Estimated by a model fitted to DFT

The Ta-Mn pair (Ta_{Hf}–Mnᵢ) in polar orthorhombic HfO₂ (Pca2₁) was studied in ML-predicted HSE06 (remark: shallow levels aren't counted), where its transition level (−5/−4) above E_v equals 5.74 eV.
Within surrogate HSE06, the Be-Pd pair (Be_{Si}–Pd_{Si}) in 4H-SiC (remark: shallow levels aren't counted) is found to have an acceptor level (−1/0) above E_v of 0.7 eV.